crystal, space group, functional, elastic anisotropy index Aᵁ
NaV2F12, "P-1, No. 2", ML-r2SCAN+rVV10, 1.9
Ti6PdAl, Pm-3, ML-r2SCAN, 0.19
Cr6O13, Fmmm, ML-r2SCAN+U, 1.0
NaGa2Al2, Immm, ML-r2SCAN, 1.2
La3Pt4Sn2Si2, "Immm, No. 71", ML-r2SCAN, 0.4
ScTiAu4Al2, P4/mmm, ML-r2SCAN, 4
CaSO3, "Pnma, No. 62", ML-r2SCAN+U, 0.7
Zr3Fe4, "Immm, No. 71", ML-r2SCAN, 0.7
Ca4PtAu3, "Pmmm, No. 47", ML-r2SCAN, 0.09
Ta4Zn3Si, "R-3m, No. 166", ML-r2SCAN, 1.6
Ba8Mg11Ag9Rh6, "P-3m1, No. 164", ML-r2SCAN, 0.4
ThCo4Ga, "P-6m2, No. 187", ML-r2SCAN, 0.25
V15Fe2Mo15Ru3, "P-3m1, No. 164", ML-r2SCAN, 0.4
BaAg2SiTe3S, "P1, No. 1", ML-r2SCAN+rVV10, 1.2
BiTl2MnS6, "C2/c, No. 15", ML-r2SCAN+rVV10, 1.6
Pt2Ir2Ga, "Immm, No. 71", ML-r2SCAN, 0.6